Machine-learning estimates, not calculations

## alpha-Al2O3 in R-3c, carbon substituting for aluminum paired with tellurium in place of one oxygen atom
estimated HSE06 results
reaction energy gain for C_Al(-1) + Te_O(0) → C_Al–Te_O(-1): 2.34 eV

## polar orthorhombic HfO2, F on O's site next to La on Hf's site
ML-estimated HSE06 results
stabilization energy of the pair in F_O(+1) + La_Hf(+1) → F_O–La_Hf(+2): 0.09 eV